| Formula | Theory | Remark | Work of separation [J/m²] |
|---|---|---|---|
| film of SrMoO$_4$(001) [I4$_1$/a] on AlGaN$_2$(010) [Pmc2$_1$] [wurtzite (10-10)] | ML-r2SCAN+rVV10 | this method failed a lab check | 1.23 |